Estimated by a model fitted to DFT

diamond cubic Si, Ga_Si-K_i pair / ML-predicted HSE06 / binding energy for all-neutral constituents: 1.74 eV
Al2O3 in R-3c, mobile interstitial Fe, q = 0, corundum / ML-r2SCAN / hopping barrier for long-range diffusion: 2.18 eV
monoclinic HfO2, Al on interstitial sites with charge -1 / ML-HSE06 / migration enthalpy: 2.18 eV
zinc-blende InP, Ta_In-V_In complex / ML-HSE06 / binding energy in the neutral charge state: 2.37 eV
bixbyite In2O3 in Ia-3, complex of La in place of one In atom and P at an O site / surrogate HSE06 / equilibrium binding energy at mid-gap: 0.23 eV
β-Ga2O3, C_O-F_i complex / ML-estimated HSE06 / fixed-charge binding energy for C_O(+1) + F_i(-1) → C_O–F_i(0): 1.54 eV
wurtzite ZnO, Ar(i) with charge 0 / ML-r2SCAN / hopping barrier for long-range diffusion: 0.73 eV
cubic GaAs, complex of Ga replacing an As atom and Mg substituting for Ga / surrogate HSE06 / binding energy (positive if they attract) (Fermi level at mid-gap): 0.12 eV
3C-SiC, P at a site normally held by Si next to Be on the Si sublattice / ML-HSE06 / complex binding energy for total charge 0: 0.57 eV
Hf0.5Zr0.5O2 in hafnia's polar orthorhombic form, with Hf and Zr in alternate (001) planes, 1NN complex of the N_O substitutional defect with In occupying one Zr site / estimated HSE06 (remark: shallow levels aren't counted) / thermodynamic +4/+3 level above the valence band: 1.24 eV
fluorite CaF2, Se substituting for F beside Nb on the Ca site / estimated HSE06 / binding energy (positive if they attract) (Nb_Ca(+2) + Se_F(+1) → Nb_Ca–Se_F(+3)): 0.93 eV
zinc-blende GaSb, Zn on the Ga sublattice immediately neighbouring Lu occupying one Ga site / ML-estimated HSE06 / complex binding energy with E_F at the valence band's top: 0.06 eV
hafnon, HfSiO4, one Sr atom in place of a host Hf atom and one Cu atom in an interstitial position on neighbouring sites / ML-estimated HSE06 / binding energy of the pair in charge state 0: 2.12 eV
In0.5Ga0.5As, with In and Ga in alternate (001) planes (the real alloy is mostly random), C on As's site next to Se on As's site / estimated HSE06 / charge-neutral pair binding energy: 0.92 eV
zinc-blende AlAs, Li_i-Li_i pair / ML-estimated HSE06 / binding energy for Li_i(+1) + Li_i(+1) → Li_i–Li_i(+2): -0.32 eV
wurtzite GaN, one Fe atom in place of a host Ga atom with a single Cr interstitial as its nearest neighbour / ML-HSE06 / complex binding energy for total charge +3: 0.34 eV